Task: estimate the ML-DFT-r2SCAN result for the (10-12) Y3Bi2Se surface (P-3m1).
Answer: electron work function 3.29 eV